Surrogate-model predictions for materials that may not exist (not first-principles results):

Calculations on triclinic Sr$_{2}$TiSn$_{3}$Pb$_{7}$O$_{24}$ (space group P$\bar{1}$) with ML-DFT (r2SCAN) yield an ε$_{∞}$ of 5.1.
With ML-r2SCAN and r2SCAN+rVV10, we obtain for Fr2LiAlAs2 (space group P1) an ε$_{∞}$ of 6.8.